Machine-learning estimates, not calculations

{"compound": "I4/mmm MoSi2(110) on R-3m B6O(0001)", "method": "ML-estimated r2SCAN+rVV10", "remark": "this method failed a lab check: work of separation", "work of separation (WoS) [J/m2]": 3.3}
{"compound": "cubic indium arsenide (100)/sodalite-type tetracalcium trialuminate (100) interface", "method": "ML-estimated r2SCAN+rVV10", "work of separation (WoS) [J/m2]": 0.8}
{"compound": "CsCl-type YbIn(111)/tetragonal Zr2Ni(110) interface", "method": "ML-estimated r2SCAN+rVV10", "work of separation (WoS) [J/m2]": 3.3}
{"compound": "Heusler Co2MnGe(111)/D03 LaMg3(111) interface", "method": "ML-estimated r2SCAN+rVV10", "work of separation (WoS) [J/m2]": 3.3}
{"compound": "orthorhombic BaPd(010)/cubic cesium hydride (100) interface", "method": "ML-estimated r2SCAN+rVV10", "remark": "this method failed a lab check: work of separation", "work of separation (WoS) [J/m2]": 0.6}
{"compound": "I-42d CuAlS2(101) on I-42d CdSnAs2(110)", "method": "ML-estimated r2SCAN+rVV10", "work of separation (WoS) [J/m2]": 0.7}
{"compound": "hexagonal PtSb(10-10)/trigonal discandium carbide (0001) interface", "method": "ML-estimated r2SCAN+rVV10", "work of separation (WoS) [J/m2]": 2.7}
{"compound": "monoclinic arsenic trisulfide (010)/orthorhombic barium zinc fluoride (010) interface", "method": "ML-estimated r2SCAN+rVV10", "work of separation (WoS) [J/m2]": 0.3}